1L MoSSe (S side down)/Al(100) interface by ML-r²SCAN+rVV10 with HSE06 band edges (remark: this method failed a lab check) → electron barrier 0.4 eV
monolayer WSe2 on Cr(110) by ML-r²SCAN+rVV10 with HSE06 band edges (remark: this method failed a lab check) → electron barrier 0.8 eV
1L MoSSe (Se side down)/Sb(01-12) interface by ML-r²SCAN+rVV10 with HSE06 band edges (remark: this method failed a lab check) → electron barrier 0.7 eV
1L ZrS3/In(101) interface by ML-r²SCAN+rVV10 with HSE06 band edges (remark: this method failed a lab check) → electron barrier 0.0 eV
1L HfSe2/NiSi2(110) interface by ML-r²SCAN+rVV10 with HSE06 band edges (remark: this method failed a lab check) → electron barrier 0.3 eV
1L Bi2Se3/Os(0001) interface by ML-r²SCAN+rVV10 with HSE06 band edges (remark: this method failed a lab check) → electron barrier -0.7 eV
1L MoTe2/Td-WTe2 interface by ML-r²SCAN+rVV10 with HSE06 band edges (remark: this method failed a lab check) → electron barrier 1.0 eV
1L BiOI/VTe2 interface by ML-r²SCAN+rVV10 with HSE06 band edges (remark: this method failed a lab check) → electron barrier 0.0 eV
1L WSSe (Se side down)/Ir(100) interface by ML-r²SCAN+rVV10 with HSE06 band edges (remark: this method failed a lab check) → electron barrier 1.1 eV
1L WS2/Cd(10-10) interface by ML-r²SCAN+rVV10 with HSE06 band edges (remark: this method failed a lab check) → electron barrier 0.5 eV
1L h-BN/Ca2N interface by ML-r²SCAN+rVV10 with HSE06 band edges (remark: this method failed a lab check) → electron barrier 1.9 eV
monolayer phosphorene on CoSi2(111) by ML-r²SCAN+rVV10 with HSE06 band edges (remark: this method failed a lab check) → electron barrier 0.6 eV
1L phosphorene/ZrSiSe interface by ML-r²SCAN+rVV10 with HSE06 band edges (remark: this method failed a lab check) → electron barrier 0.9 eV
1L BiOI/Sn(101) interface by ML-r²SCAN+rVV10 with HSE06 band edges (remark: this method failed a lab check) → electron barrier -0.4 eV
monolayer PbI2 on PdBi2 by ML-r²SCAN+rVV10 with HSE06 band edges (remark: this method failed a lab check) → electron barrier -0.3 eV
1L MoSSe (Se side down)/Hf(0001) interface by ML-r²SCAN+rVV10 with HSE06 band edges (remark: this method failed a lab check) → electron barrier 0.8 eV
1L HfSe2/Ti2CCl2 interface by ML-r²SCAN+rVV10 with HSE06 band edges (remark: this method failed a lab check) → electron barrier 0.2 eV
monolayer InSe on graphite by ML-r²SCAN+rVV10 with HSE06 band edges (remark: this method failed a lab check) → electron barrier 0.4 eV
1L MoSi2N4/NiAl(110) interface by ML-r²SCAN+rVV10 with HSE06 band edges (remark: this method failed a lab check) → electron barrier 1.0 eV
1L SnSe2/Sn(100) interface by ML-r²SCAN+rVV10 with HSE06 band edges (remark: this method failed a lab check) → electron barrier 0.1 eV
1L MoTe2/Sb(01-12) interface by ML-r²SCAN+rVV10 with HSE06 band edges (remark: this method failed a lab check) → electron barrier 0.5 eV
1L HfSe2/RuAl(110) interface by ML-r²SCAN+rVV10 with HSE06 band edges (remark: this method failed a lab check) → electron barrier 0.3 eV
1L h-BN/Cd(10-10) interface by ML-r²SCAN+rVV10 with HSE06 band edges (remark: this method failed a lab check) → electron barrier 2.7 eV
1L WSSe (S side down)/Zn(10-10) interface by ML-r²SCAN+rVV10 with HSE06 band edges (remark: this method failed a lab check) → electron barrier 0.5 eV
1L ZrSe2/CuZn(110) interface by ML-r²SCAN+rVV10 with HSE06 band edges (remark: this method failed a lab check) → electron barrier 0.2 eV
1L MoS2/Zn(10-10) interface by ML-r²SCAN+rVV10 with HSE06 band edges (remark: this method failed a lab check) → electron barrier 0.5 eV
1L PdS2/AuIn2(111) interface by ML-r²SCAN+rVV10 with HSE06 band edges (remark: this method failed a lab check) → electron barrier 0.5 eV
1L WSSe (S side down)/graphite interface by ML-r²SCAN+rVV10 with HSE06 band edges (remark: this method failed a lab check) → electron barrier 0.5 eV
1L phosphorene/Al(110) interface by ML-r²SCAN+rVV10 with HSE06 band edges (remark: this method failed a lab check) → electron barrier 0.4 eV
1L MoSSe (S side down)/Y(10-10) interface by ML-r²SCAN+rVV10 with HSE06 band edges (remark: this method failed a lab check) → electron barrier 0.7 eV
1L SnS2/ZrSiS interface by ML-r²SCAN+rVV10 with HSE06 band edges (remark: this method failed a lab check) → electron barrier 0.3 eV
1L SnO/Ni(111) interface by ML-r²SCAN+rVV10 with HSE06 band edges (remark: this method failed a lab check) → electron barrier 1.7 eV